Machine-learning estimates, not calculations

## corundum aluminium oxide, Si_i migration, q = -2
ML-r2SCAN results
migration barrier: 1.9 eV

## zircon-type ZrSiO4, Al_i migration, q = +1
surrogate HSE06 results
migration barrier: 1.28 eV

## zinc-blende boron monoarsenide, Ti_i migration, q = +2
ML-predicted HSE06 results
migration barrier: 2.68 eV

## garnet Y3Al5O12, Pd_i migration, q = +2
surrogate r2SCAN results
migration barrier: 0.95 eV